Machine-learning estimates (not simulated directly)

Ag$_3$Ge$_2$NO$_4$ (space group P2$_1$, #4), sulfur substitutional on oxygen, growth conditions giving the lowest defect formation energy
functional: ML-r2SCAN with HSE06 band edges
remark: further charges may be stable
formation energy with the Fermi level at midgap: 1.5 eV

Fm-3m Ag(100) on P42/mnm SnO2(101), fit 2
functional: ML-r2SCAN+rVV10
remark: this method failed a lab check
work of separation (WoS): 1.4 J/m2